Surrogate-model predictions

crystal	functional	remark	result
P6/mmm AlB2(0001) on Pnma ScAlO3(001)	ML-r²SCAN+rVV10	this method failed a lab check: work of separation	work of separation (WoS) 1.64 J/m2
Fm-3m Rh(110) on P63/mcm Hf5Si3(10-10)	ML-r²SCAN+rVV10	-	work of separation (WoS) 5.99 J/m2
cubic Ca3PN(100) on a tetragonal Ag2BaGeS4(001) substrate	ML-r²SCAN+rVV10	-	work of separation (WoS) 0.84 J/m2
cubic BeTe(110) on an orthorhombic RuSb2(110) substrate	ML-r²SCAN+rVV10	-	work of separation (WoS) 0.46 J/m2
tetragonal CuAl2(110) on a cubic SrMg(110) substrate	ML-r²SCAN+rVV10	-	work of separation (WoS) 1.81 J/m2
cubic Sc3InN(100) on a TaN(11-20) [P-62m] substrate	ML-r²SCAN+rVV10	-	work of separation (WoS) 3.34 J/m2
Fm-3m Ir(111) on Fm-3m PbTe(111)	ML-r²SCAN+rVV10	this method failed a lab check: work of separation	work of separation (WoS) 1.2 J/m2
orthorhombic Bi2TeO6(010) on a hexagonal ZnS(0001)B substrate	ML-r²SCAN+rVV10	-	work of separation (WoS) 0.73 J/m2
cubic HfMo2(110) on a rhombohedral Ga2O3(01-12) substrate	ML-r²SCAN+rVV10	this method failed a lab check: work of separation	work of separation (WoS) 3.2 J/m2
rhombohedral LaAlO3(01-12) on a rhombohedral La4Ti3O12(10-14) substrate	ML-r²SCAN+rVV10	-	work of separation (WoS) 2.36 J/m2
hexagonal Hf5Si3(0001) on a cubic PtSn2(111) substrate	ML-r²SCAN+rVV10	-	work of separation (WoS) 3.11 J/m2
Fm-3m Rh2P(110) on P4/nmm ThOS(001)	ML-r²SCAN+rVV10	this method failed a lab check: work of separation	work of separation (WoS) 1.21 J/m2
hexagonal BN(0001) on a hexagonal Li3As(10-10) substrate	ML-r²SCAN+rVV10	-	work of separation (WoS) 0.27 J/m2
cubic Fe(110) on a hexagonal ScTe(10-10) substrate	ML-r²SCAN+rVV10	-	work of separation (WoS) 1.49 J/m2
tetragonal YSi2(001) on a hexagonal Ti2AlC(0001) substrate	ML-r²SCAN+rVV10	-	work of separation (WoS) 3.74 J/m2
monoclinic Ir4Si5(001) on a monoclinic Ca3WO6(001) substrate	ML-r²SCAN+rVV10	this method failed a lab check: work of separation	work of separation (WoS) 1.98 J/m2
rhombohedral BaB2O4(11-20) on a cubic BaF2(111) substrate	ML-r²SCAN+rVV10	-	work of separation (WoS) 0.64 J/m2
Pm-3m LaPb3(100) on Fd-3m Si(100)	ML-r²SCAN+rVV10	this method failed a lab check: work of separation	work of separation (WoS) 1.66 J/m2
P63/mmc V2AlC(0001) on P63/mmc Zn(0001)	ML-r²SCAN+rVV10	-	work of separation (WoS) 3.27 J/m2
R-3m HgIn(01-12) on Pnma Mg2SiO4(100)	ML-r²SCAN+rVV10	this method failed a lab check: work of separation	work of separation (WoS) 0.7 J/m2
cubic TbHg(100) on a hexagonal YCu5(0001) substrate	ML-r²SCAN+rVV10	-	work of separation (WoS) 2.87 J/m2
Fe(110) on YAlO3(100) (orthorhombic perovskite structure)	ML-r²SCAN+rVV10	this method failed a lab check: a work of adhesion's change between two substrates	interfacial cleavage energy 1.75 J/m2
Fm-3m PaN(100) on P6/mmm YCu5(0001)	ML-r²SCAN+rVV10	-	work of separation (WoS) 2.17 J/m2
Co-terminated CoSi(111) with an Ir(111) overlayer	ML-r²SCAN+rVV10	this method has passed no lab check, and failed one on pairs that react	interfacial cleavage energy 4.02 J/m2